Surrogate-model predictions

TlBiTe$_2$(0001) [R$\bar{3}$m] on a Bi$_2$O$_2$Te(101) [I4/mmm] substrate was studied in estimated r2SCAN+rVV10, where its ideal work of separation equals 0.34 J/m^2.
Within estimated r2SCAN+rVV10, SnO$_2$(100) [P4$_2$/mnm] on a MnF$_2$(110) [P4$_2$/mnm] substrate is found to have an ideal work of separation of 1.18 J/m^2.
Nb$_2$B$_3$(010) [Cmcm] on a GaN(100) [F$\bar{4}$3m] substrate was studied in estimated r2SCAN+rVV10 (remark: this method failed a lab check: work of separation), where its ideal work of separation equals 5.15 J/m^2.
Within estimated r2SCAN+rVV10, Li$_3$Sb(110) [Fm$\bar{3}$m] on a Cu$_3$TaSe$_4$(110) [P$\bar{4}$3m] substrate is found to have an ideal work of separation of 0.93 J/m^2.